Predictions of a model fitted to DFT for known or invented materials (not simulated directly)

Rb2Ag2HfS4 (C222, No. 21), neutral missing S atom, S-rich by ML-r2SCAN+rVV10 → formation energy 3.1 eV
PSe (Pbcn, No. 60), neutral missing Se atom, Se-rich by ML-HSE06+D3 → formation energy 1.1 eV
Ga-Y-O glass (cation ratio Ga:Y = 52:48) by an ML model of a learned potential → dens. 4.7 g/cm^3
Nb3AlTl10Ga3 (P4/mmm) by ML-r2SCAN, from the Fermi surface → mean free-carrier plasma frequency ωpl 3.6 eV
SiTaON glass (34.2 at.% Si, 1.4 at.% Ta, 48.9 at.% O and 15.4 at.% N) by ML-DFT (r2SCAN) (remark: a learned potential made the glass) → static dielectric constant ε0 5.2
RbLi2Bi2SbTe3S3 (Cm, No. 8) by ML-hybrid DFT (HSE06) → predicted energy gap 1.5 eV
AlSiON glass (20 at.% Al, 18.4 at.% Si, 51.1 at.% O and 10.5 at.% N) by ML-r2SCAN with HSE06's shift (remark: a learned potential made the glass; this method failed a lab check) → predicted optical band gap (Tauc) 5.7 eV
Pm-3m KMgF3(100) on P21/c Sr2B2O5(001) by ML-r2SCAN+rVV10 with HSE06 band edges → ΔEv (KMgF3 relative to Sr2B2O5) -2.8 eV